{"formula": "YNiGe", "sg": "Pmma", "xc": "ML-DFT (r2SCAN)", "ε″ (interband, 3 eV)": 10}
{"formula": "In2MgSc", "sg": "I-42m", "xc": "ML-DFT (r2SCAN)", "ε″ (interband, 3 eV)": 15}
{"formula": "Be29La2Si4", "sg": "P321", "xc": "ML-DFT (r2SCAN)", "ε″ (interband, 3 eV)": 17}
{"formula": "Zn2Ir7MgTe2", "sg": "Cmmm", "xc": "ML-DFT (r2SCAN)", "ε″ (interband, 3 eV)": 15}
{"formula": "Zr2PaTa3Nb9W3", "sg": "I4mm", "xc": "ML-DFT (r2SCAN)", "ε″ (interband, 3 eV)": 18}
{"formula": "SnCu9In2", "sg": "C2", "xc": "ML-DFT (r2SCAN)", "ε″ (interband, 3 eV)": 9}
{"formula": "PtPdTi", "sg": "Pnma", "xc": "ML-DFT (r2SCAN)", "ε″ (interband, 3 eV)": 24}
{"formula": "Mg5Zn6", "sg": "C2/m", "xc": "ML-DFT (r2SCAN)", "ε″ (interband, 3 eV)": 8}